Estimates for ideal, clean interfaces

Calculations on Ca(111) bonded to YPO4(100) (zircon type) with estimated r2SCAN+rVV10 (remark: this method failed a lab check: a work of adhesion's change between two substrates) yield a work of separation of 1.06 J/m².

With estimated r2SCAN+rVV10, we obtain for Ca(001) bonded to IrO2(110) (rutile type) (remark: this method has passed no lab check, and failed one on pairs that react) a work of separation of 3.9 J/m².